# Output of a DFT surrogate for known or invented materials (not first-principles results)

When hexagonal Ni6TlZn2 (P-62m) is calculated with ML-r²SCAN, the DOS at the Fermi level is 0.78 per eV per atom.
When tetragonal C5Co2Ta5Zn (P4/mmm) is calculated with ML-GGA-PBEsol, the max. atomic moment is 0.87 Bohr magnetons.
When Mg3In3Co3Au6O22 (P-1) is calculated with ML-r2SCAN+U, the T_MF is 24.3 K.
When SmGa5As5P (P21) is calculated with ML-r2SCAN+rVV10 shifted to the HSE06 gap, the threshold energy for direct absorption of 1 per micrometer is 1.52 eV.
We ran ML-r²SCAN on rhombohedral BaCaSe2 (R-3m) and found that its band gap E_g neglecting spin-orbit coupling (r2SCAN) is 2.23 eV.
We ran ML-r²SCAN on cubic Ca2Mn3O9 (Im-3) and found that its Fermi-level DOS including spin-orbit effects is 0.368 per eV per atom.
When orthorhombic InIrLa4O (Cmcm) is calculated with ML-r2SCAN+rVV10, the maximum plasma frequency is 2.44 eV.
When tetragonal AlAs3Ca2Ni4 (P-4m2) is calculated with ML-r²SCAN, the 550 nm reflectance is 46.4 %.
When monoclinic H6NSc8Zr2 (C2/c) is calculated with ML-r²SCAN, the formation energy with SOC is -0.62 eV/atom.
When Na2U(PO4)2 (P-3) (at 300 K) is calculated with ML-r2SCAN+U, the median v_g of heat-carrying phonons is 2.20 km/s.
We ran ML-r2SCAN+rVV10 on Mn2Cr6CoAg3Te18 (P4/mmm) and found that its magnitude of the spin polarisation P at the Fermi energy is 38.7 %.
We ran ML-r²SCAN on tetragonal CrFe6Ti (P4/mmm) and found that its product of resistivity and electron mean free path along the most favourable axis is 11.3 ×10⁻¹⁶ Ω m².
When CaCeF6 (P-31c) is calculated with ML-r²SCAN, the predicted V(∂E_g^dir/∂V) is -1.01 eV.
We ran ML-HSE on trigonal Be2Mg3Se6 (P-31c) and found that its predicted E_g (with SOC) is 1.64 eV.
When SrTi2O5 (C2/c) is calculated with ML-r²SCAN, the integrated molar absorption coefficient of the strongest IR band is 1995 km/mol.
We ran ML-r2SCAN+rVV10 on Ge7H11MnN5O7 (P-1) and found that its predicted V(∂E_g^dir/∂V) is 0.93 eV.
We ran ML-r2SCAN+rVV10 on triclinic C6H10Ag4I4N8S2 (P-1) and found that its stiffness coefficient c13 is 14 GPa.
We ran ML-r²SCAN on orthorhombic GaPt3Ta (Cmcm) and found that its imaginary dielectric function ε_2 (interband only) at 5 eV is 11.8.
We ran ML-r2SCAN0, of the electrons alone, at long wavelengths on rhombohedral InLu3O6 (R-3) and found that its index of refraction (n) is 1.88.
When trigonal O8Ra3Si2Sn (P-3m1) is calculated with ML-r²SCAN, the cell volume per atom is 16.8 Å^3/atom.
When tetragonal B16K3N16Na (P4/mmm) is calculated with ML-r2SCAN+rVV10, the E-modulus is 144 GPa.
When hexagonal actinium trifluoride (P6_3/mmc) is calculated with ML-r²SCAN, the highest polar longitudinal optical phonon frequency is 427 1/cm.
We ran ML-r²SCAN on hexagonal C2CoMn9S9Sc4 (P-6m2) and found that its largest sphere-integrated spin magnetisation is 3.43 Bohr magnetons.
We ran ML-r²SCAN on tetragonal GeLuMo (I4/mmm) and found that its FM stabilisation energy against the most favourable competing order is 1 meV per magnetic atom.